Machine-learning estimates:

Compound & Space group & Method & Remark & Result \\
\hline
ordered GaSb$_{0.125}$As$_{0.875}$ & Pmm2, no. 25 & ML-r2SCAN meta-GGA & without LO-TO splitting & highest Γ-point phonon frequency 269 cm^-1 \\
B$_4$C$_4$Nd$_5$S$_5$(221) slab & Cmce, no. 64 & ML-r2SCAN+rVV10 & - & work function 3.39 eV \\
Be solute in Au at 550 K & - & ML-r2SCAN meta-GGA & - & grain boundary segregation free energy -0.52 eV \\
As$_4$Ca$_2$CuPt$_3$ & Pccm, no. 49 & ML-r2SCAN meta-GGA & - & formation energy per atom -0.76 eV atom⁻¹ \\